Estimated by a model fitted to DFT

Calculations on Fddd TiGe2(111) on Cmce KO(110) with estimated r²SCAN+rVV10 (remark: this method failed a lab check: work of separation) yield an interface separation energy of 0.7 J/m².
With estimated r²SCAN+rVV10, we obtain for MgTiO₃(101̄4) (ilmenite type) with a Pd(001) overlayer (remark: this method failed a lab check: a work of adhesion's change between two substrates) a work of interfacial separation per unit area of 1.1 J/m².
With estimated r²SCAN+rVV10, we obtain for a hexagonal CrSb(101̄0)/orthorhombic BaPdS₂(110) stack (remark: this method failed a lab check: work of separation) an interface separation energy of 0.8 J/m².
With estimated r²SCAN+rVV10, we obtain for a hexagonal Ti₅Si₃(101̄0)/cubic YIr₂(110) stack an interface separation energy of 5.7 J/m².
Calculations on a cubic Mo₃Si(111)/tetragonal Ti₅Si₄(100) stack with estimated r²SCAN+rVV10 yield an interface separation energy of 4.5 J/m².
With estimated r²SCAN+rVV10, we obtain for a rhombohedral Bi(011̄5)/tetragonal LaCuOS(101) stack (remark: this method failed a lab check: work of separation) an interface separation energy of 0.5 J/m².
With estimated r²SCAN+rVV10, we obtain for a cubic ThN(100)/orthorhombic IrGe(001) stack an interface separation energy of 2.7 J/m².
With estimated r²SCAN+rVV10, we obtain for a tetragonal NbAs(001)/ε-ZnO₂H₂(101) stack (remark: this method failed a lab check: work of separation) an interface separation energy of 1.6 J/m².
Calculations on F-43m AlP(100) on Amm2 KNbO3(100) with estimated r²SCAN+rVV10 yield an interface separation energy of 1.1 J/m².
With estimated r²SCAN+rVV10, we obtain for a hexagonal MoSe₂(0001)/cubic CsPbCl₃(110) stack an interface separation energy of 0.2 J/m².
With estimated r²SCAN+rVV10, we obtain for P4/mmm NbIr(100) on P21/m TaS3(10-1) an interface separation energy of 2.3 J/m².
Calculations on I4/mcm CoSn2(100) on P-6m2 ZrTe(10-10) with estimated r²SCAN+rVV10 yield an interface separation energy of 0.6 J/m².
Calculations on a rhombohedral Ni₃S₂(101̄1)/rock-salt GdSb(100) stack with estimated r²SCAN+rVV10 yield an interface separation energy of 1.6 J/m².
With estimated r²SCAN+rVV10, we obtain for a cubic TiW(110) [bcc (110)]/cubic GaN(110) stack (remark: this method failed a lab check: work of separation) an interface separation energy of 3.9 J/m².
With estimated r²SCAN+rVV10, we obtain for Ta-terminated TaN(0001) (ε-TaN structure) with a Pb(111) overlayer (remark: this method has passed no lab check, and failed one on pairs that react) a work of interfacial separation per unit area of 3.3 J/m².
With estimated r²SCAN+rVV10, we obtain for a tetragonal BaSrTi₂O₆(100) [perovskite (110)]/hexagonal LiO(112̄0) stack an interface separation energy of 1.9 J/m².